Neural-network predictions (not simulated directly):

potassium metagallate in Pbca, No. 61 was studied in ML-r2SCAN shifted to the HSE06 gap, where its long-wavelength birefringence equals 0.0088.
Within ML-r2SCAN shifted to the HSE06 gap, K2RbTlF4 in P2/m, No. 10 is found to have a long-wavelength birefringence of 0.0081.
Within ML-r2SCAN+rVV10 shifted to the HSE06 gap, GeMoO5 in Pnma, No. 62 is found to have a long-wavelength birefringence of 0.083.
FrCoF6 in Aem2, No. 39 was studied in ML-r2SCAN+U shifted to the HSE06 gap, where its long-wavelength birefringence equals 0.034.
Ba3GdHfSbTe8 in R-3, No. 148 was studied in ML-r2SCAN+rVV10 shifted to the HSE06 gap, where its long-wavelength birefringence equals 0.114.
C14H19N3 in P21, No. 4 was studied in ML-r2SCAN shifted to the HSE06 gap, where its long-wavelength birefringence equals 0.161.
CaSb2O4 in C2/m, No. 12 was studied in ML-r2SCAN+rVV10 shifted to the HSE06 gap, where its long-wavelength birefringence equals 0.133.
Within ML-r2SCAN+rVV10 shifted to the HSE06 gap, TlScSnCl6 in P312, No. 149 is found to have a long-wavelength birefringence of 0.054.
Within ML-r2SCAN+rVV10 shifted to the HSE06 gap, NpTl3GaBr10 in P-3m1, No. 164 is found to have a long-wavelength birefringence of 0.0202.
Within ML-r2SCAN+U shifted to the HSE06 gap, Ba2Co(GeO3)2Cl2 in Pnnm, No. 58 is found to have a long-wavelength birefringence of 0.0235.
Within ML-r2SCAN shifted to the HSE06 gap, Cd2In3VS8 in R-3m, No. 166 is found to have a long-wavelength birefringence of 0.067.
Li2CoBr4 in P2/m, No. 10 was studied in ML-r2SCAN+U+rVV10 shifted to the HSE06 gap, where its long-wavelength birefringence equals 0.033.
Within ML-r2SCAN+rVV10 shifted to the HSE06 gap, (IO2)NpF4 in Cc, No. 9 is found to have a long-wavelength birefringence of 0.201.
CsNa2CdI6 in R3, No. 146 was studied in ML-r2SCAN+rVV10 shifted to the HSE06 gap, where its long-wavelength birefringence equals 0.165.
SrYAgTe2Se in Cmcm, No. 63 was studied in ML-r2SCAN+rVV10 shifted to the HSE06 gap, where its long-wavelength birefringence equals 0.055.
Within ML-r2SCAN+U+rVV10 shifted to the HSE06 gap, NiZrCl6 in P-31m is found to have a long-wavelength birefringence of 0.094.